Surrogate-model predictions

Crystal	Method	Remark	Work of separation [J/m²]
film of SrTl(110) [Pm-3m] on YCuO2(11-20) [P63/mmc]	surrogate r2SCAN+rVV10	this method failed a lab check: work of separation	0.98
Im-3m Mo(111) on P63mc CdSe(0001)A	surrogate r2SCAN+rVV10	this method failed a lab check: work of separation	2.32
film of SrTiO3(100) [Pm-3m] on GaP(110) [F-43m]	surrogate r2SCAN+rVV10	-	0.8
film of Zr3Al3C5(0001) [P63/mmc] on AlInAs2(112) [P-4m2] [zincblende (110)]	surrogate r2SCAN+rVV10	this method failed a lab check: work of separation	1.7